Approximate values from a learned model for materials that may not exist (not simulated directly).

[ML-r²SCAN] Ge10Sb3Te6Pd3Se3 in P4/nmm, tetragonal: plasma frequency = 3.36 eV
[ML-r²SCAN] Mo3P10Se2O40 in P-1, triclinic: hole mass = 19.7 m_e
[ML-r²SCAN+rVV10 with HSE06 band edges] I-4 ZnIn2Se4(100) on I4/mmm SrO2(001): valence offset (film less substrate) = -0.56 eV
[ML-HSE] Ba2CuO2(BO3) in P2/m, monoclinic: static dielectric constant = 11.6
[ML-r²SCAN] crystalline TaVN2 on amorphous Al2O3 with 4.5 O/nm² between them (remark: a learned potential made the glass; this method failed a lab check): effective work function = 5.10 eV
[ML-r²SCAN] SrMnOS2 in Pnma, orthorhombic (remark: without LO-TO splitting): highest zone-center phonon frequency = 745 cm-1
[ML-r²SCAN] EuHfN2 in R-3m, rhombohedral: shear modulus = 134 GPa
[ML-r²SCAN] Zr3Rh in Cmcm: shear modulus = 34.0 GPa
[ML-r²SCAN+rVV10] MgBe4SSe4 in I-4, tetragonal, (120) face: surface energy = 0.69 J/m2
[ML-r²SCAN] Cu2CdSiTeS3 in Pmn2_1, orthorhombic, (110) face: ionization energy = 4.99 eV
[ML-r²SCAN+rVV10 with HSE06 band edges] CuPd(110)/LiCl(110): electron barrier = 4.09 eV
[ML-r²SCAN+rVV10 with HSE06 band edges] In3AlSb4 in I-42m, tetragonal, Li-on-In substitution, in the growth environment that most promotes this defect (remark: further charges may be stable): formation energy with Fermi level in mid gap = 1.16 eV